crystal; symmetry; theory; estimated band gap [eV]
rubidium beryllium iodide (Rb2BeI4); P2/m; ML-DD-r2SCANH with spin-orbit coupling; 6.1